Estimated by a model fitted to DFT

1. Cmcm YGe(111) on I-42d MgSiAs2(100): surrogate r²SCAN+rVV10 (remark: this method failed a lab check: work of separation) work of separation 1.55 J/m²
2. half-Heusler LiAlGe (110)/orthorhombic CaZrO₃ (001) junction: surrogate r²SCAN+rVV10 work of separation 1.75 J/m²
3. rhombohedral MoB₂ (10-14)/hexagonal SrPd₅ (0001) junction: surrogate r²SCAN+rVV10 work of separation 3.66 J/m²
4. spinel MgSc₂S₄ (100)/orthorhombic SiS₂ (110) junction: surrogate r²SCAN+rVV10 work of separation 0.15 J/m²
5. orthorhombic CoGe₂ (110)/hexagonal PtSn (10-11) junction: surrogate r²SCAN+rVV10 work of separation 2.45 J/m²
6. orthorhombic Cu₂SnTe₃ (010)/monoclinic As₂Se₃ (010) junction: surrogate r²SCAN+rVV10 (remark: this method failed a lab check: work of separation) work of separation 0.37 J/m²
7. β-Ta₂N (0001)/rhombohedral NdAlO₃ (0001) junction: surrogate r²SCAN+rVV10 (remark: this method failed a lab check: work of separation) work of separation 2.34 J/m²
8. P63/mmc V2GaC(0001) on Pna21 BeSiN2(010): surrogate r²SCAN+rVV10 (remark: this method failed a lab check: work of separation) work of separation 3.39 J/m²
9. cubic Sc₃InN (110)/cubic ScAuSn (100) junction: surrogate r²SCAN+rVV10 (remark: this method failed a lab check: work of separation) work of separation 2.21 J/m²
10. P63/mmc V2AlC(0001) on P21/c MoO2(010): surrogate r²SCAN+rVV10 work of separation 4.63 J/m²
11. hexagonal La (0001)/rhombohedral Al₄C₃ (0001) junction: surrogate r²SCAN+rVV10 (remark: this method failed a lab check: work of separation) work of separation 1.36 J/m²
12. cubic SrF₂ (110)/orthorhombic CoAsS (120) junction: surrogate r²SCAN+rVV10 work of separation 0.45 J/m²
13. tetragonal Nb₅Si₃ (101)/orthorhombic Rh₂O₃ (100) junction: surrogate r²SCAN+rVV10 (remark: this method failed a lab check: work of separation) work of separation 3.93 J/m²
14. monoclinic TaSb₂ (20-1)/fcc Cu (111) junction: surrogate r²SCAN+rVV10 work of separation 2.09 J/m²
15. β-Mo₂N (101)/hexagonal Re (10-10) junction: surrogate r²SCAN+rVV10 work of separation 6.25 J/m²
16. Fd-3m LaNi2(110) on P-6m2 MoP(10-11): surrogate r²SCAN+rVV10 work of separation 3.18 J/m²
17. IrO₂ (110)–La (111) interface: surrogate r²SCAN+rVV10 (remark: this method has passed no lab check, and failed one on pairs that react) work of separation 5.07 J/m²
18. P63/mcm Zr5Al3C(0001) on P63mc PbI2(0001): surrogate r²SCAN+rVV10 (remark: this method failed a lab check: work of separation) work of separation 1.41 J/m²
19. Fm-3m Cu(110) on Pnnm Pd2B(101): surrogate r²SCAN+rVV10 work of separation 3.11 J/m²
20. tetragonal InBi (102)/cubic RuAl (100) junction: surrogate r²SCAN+rVV10 work of separation 3.39 J/m²
21. cubic BaMoO₃ (100)/cubic SrHg (100) junction: surrogate r²SCAN+rVV10 work of separation 2.66 J/m²
22. trigonal PtS₂ (0001)/chalcopyrite ZnSnSb₂ (101) junction: surrogate r²SCAN+rVV10 work of separation 0.4 J/m²
23. B2 HoMg (100)/cubic ZnAl₂O₄ (100) junction: surrogate r²SCAN+rVV10 (remark: this method failed a lab check: work of separation) work of separation 3.87 J/m²
24. Fddd TiGe2(010) on F-43m ZnTe(110): surrogate r²SCAN+rVV10 (remark: this method failed a lab check: work of separation) work of separation 0.75 J/m²